Surrogate-model predictions

{"compound": "tetragonal V5Si3(101)/oP10-CrB4(001)", "method": "ML-estimated r2SCAN+rVV10", "work of separation [J/m²]": 4.91}
{"compound": "Pm-3m PrCd(111) on Fm-3m Pt(111)", "method": "ML-estimated r2SCAN+rVV10", "work of separation [J/m²]": 4.01}
{"compound": "P42/mnm TaO2(110) on Fm-3m Rh2P(111)", "method": "ML-estimated r2SCAN+rVV10", "work of separation [J/m²]": 1.64}
{"compound": "orthorhombic Pd3Te2(010)/monoclinic Pd7Se2(001)", "method": "ML-estimated r2SCAN+rVV10", "work of separation [J/m²]": 2.31}
{"compound": "C15 HfMo2(110)/tetragonal ZrO2(100)", "method": "ML-estimated r2SCAN+rVV10", "remark": "this method failed a lab check: work of separation", "work of separation [J/m²]": 2.8}
{"compound": "Fd-3m ZrW2(100) on Pmmn RuB2(110)", "method": "ML-estimated r2SCAN+rVV10", "work of separation [J/m²]": 4.82}
{"compound": "tetragonal BaTe3(101)/orthorhombic BaCl2(001)", "method": "ML-estimated r2SCAN+rVV10", "work of separation [J/m²]": 0.51}
{"compound": "hexagonal Ho(0001)/monoclinic CoGe(100)", "method": "ML-estimated r2SCAN+rVV10", "work of separation [J/m²]": 3.6}
{"compound": "monoclinic HfS3(001)/cubic NbRuSb(110)", "method": "ML-estimated r2SCAN+rVV10", "work of separation [J/m²]": 1.4}
{"compound": "trigonal Ta2C(01-11)/orthorhombic Ca2Ga2O5(010)", "method": "ML-estimated r2SCAN+rVV10", "remark": "this method failed a lab check: work of separation", "work of separation [J/m²]": 2.63}
{"compound": "Zr(0001) coating on SrO-terminated SrTiO3(001)", "method": "ML-estimated r2SCAN+rVV10", "remark": "this method failed a lab check: a work of adhesion's change between two substrates", "work of separation [J/m²]": 1.69}
{"compound": "hexagonal NiSb(10-10)/M'-GdTaO4(010)", "method": "ML-estimated r2SCAN+rVV10", "remark": "this method failed a lab check: work of separation", "work of separation [J/m²]": 0.32}